Estimated by a model fitted to DFT

GdScO3(001)/MoSe2(0001) interface
functional: ML-estimated r²SCAN+rVV10
work per unit area to separate the interface into two free surfaces: 0.5 J m-2

Zr3O(0001)/V(100) interface
functional: ML-estimated r²SCAN+rVV10
work per unit area to separate the interface into two free surfaces: 4 J m-2

NbIr3(110)/TaMoN(001) interface
functional: ML-estimated r²SCAN+rVV10
work per unit area to separate the interface into two free surfaces: 3 J m-2

Cu6Sn5(100)/CuAu3(100) interface
functional: ML-estimated r²SCAN+rVV10
work per unit area to separate the interface into two free surfaces: 2.4 J m-2

TmAu(110)/Sm2O2Te(103) interface
functional: ML-estimated r²SCAN+rVV10
remark: this method failed a lab check: work of separation
work per unit area to separate the interface into two free surfaces: 1.5 J m-2

PtSn(10-10)/SrSnO3(001) interface
functional: ML-estimated r²SCAN+rVV10
remark: this method failed a lab check: work of separation
work per unit area to separate the interface into two free surfaces: 1.3 J m-2

Hf(0001) in contact with La2SiO5(−101) (X1 oxyorthosilicate type)
functional: ML-estimated r²SCAN+rVV10
remark: this method failed a lab check: a work of adhesion's change between two substrates
reversible work per unit area to separate the interface into two free surfaces: 1.6 J m-2

Ru(0001)/AgAlTe2(101) interface
functional: ML-estimated r²SCAN+rVV10
remark: this method failed a lab check: work of separation
work per unit area to separate the interface into two free surfaces: 1.9 J m-2

P63mc MgTe(11-20) on Fm-3m RbI(110)
functional: ML-estimated r²SCAN+rVV10
work per unit area to separate the interface into two free surfaces: 0.3 J m-2

PtS(110)/V2O5(001) interface
functional: ML-estimated r²SCAN+rVV10
work per unit area to separate the interface into two free surfaces: 0.5 J m-2

Re(10-10)/Ta5B6(111) interface
functional: ML-estimated r²SCAN+rVV10
work per unit area to separate the interface into two free surfaces: 4.9 J m-2

Rh(001) in contact with KCl(110) (rock salt type)
functional: ML-estimated r²SCAN+rVV10
remark: this method failed a lab check: a work of adhesion's change between two substrates
reversible work per unit area to separate the interface into two free surfaces: 0.7 J m-2

hexagonal MoTe2(0001)/Rb2PtCl6(111) interface
functional: ML-estimated r²SCAN+rVV10
work per unit area to separate the interface into two free surfaces: 0.3 J m-2

NiSb2(010)/ZrPtGe(101) interface
functional: ML-estimated r²SCAN+rVV10
work per unit area to separate the interface into two free surfaces: 2.4 J m-2

LaMg(111)/Al6Ge5(10-11) interface
functional: ML-estimated r²SCAN+rVV10
remark: this method failed a lab check: work of separation
work per unit area to separate the interface into two free surfaces: 2.9 J m-2

SrPd5(10-10)/CrO2(101) interface
functional: ML-estimated r²SCAN+rVV10
work per unit area to separate the interface into two free surfaces: 2.2 J m-2